A fitted model's guesses for possibly hypothetical materials (not calculations):

- Ba (110)/Si-terminated W5Si3-type Mo<sub>5</sub>Si<sub>3</sub> (110) interface: ML-r²SCAN+rVV10 (remark: this method failed a lab check) work of separation 1.91 J/m²
- CuZn (110)/orthorhombic perovskite-type LaScO<sub>3</sub> (010) interface: ML-r²SCAN+rVV10 (remark: this method failed a lab check) work of separation 1.31 J/m²
- Ni (001)/Sn-terminated 211 MAX-type Zr<sub>2</sub>SnC (0001) interface: ML-r²SCAN+rVV10 (remark: this method failed a lab check) work of separation 3.58 J/m²
- Mo (110)/β-NaFeO2-type LiGaO<sub>2</sub> (100) interface: ML-r²SCAN+rVV10 (remark: this method failed a lab check) work of separation 2.51 J/m²
- Al(111) on ZrO2(100) (polar orthorhombic hafnia structure): ML-r²SCAN+rVV10 (remark: this method failed a lab check) work of separation 1.35 J/m²
- K (110)/rock salt-type KBr (110) interface: ML-r²SCAN+rVV10 (remark: this method failed a lab check) work of separation 0.19 J/m²
- Au (111)/rock salt-type TiC (001) interface: ML-r²SCAN+rVV10 (remark: this method failed a lab check) work of separation 1.84 J/m²
- Ti (0001)/trigonal boria-type B<sub>2</sub>O<sub>3</sub> (01−11) interface: ML-r²SCAN+rVV10 (remark: this method failed a lab check) work of separation 1.57 J/m²
- CuAu (101)/TiAl-terminated antiperovskite-type Ti<sub>3</sub>AlN (001) interface: ML-r²SCAN+rVV10 (remark: this method failed a lab check) work of separation 3.17 J/m²
- Ru (0001)/Ti-terminated 211 MAX-type Ti<sub>2</sub>SC (0001) interface: ML-r²SCAN+rVV10 (remark: this method failed a lab check) work of separation 5.41 J/m²
- In (101)/Sn-terminated 211 MAX-type Ti<sub>2</sub>SnC (0001) interface: ML-r²SCAN+rVV10 (remark: this method failed a lab check) work of separation 1.30 J/m²
- Ta (110)/Pd-terminated delafossite-type PdCoO<sub>2</sub> (0001) interface: ML-r²SCAN+rVV10 (remark: this method failed a lab check) work of separation 6.04 J/m²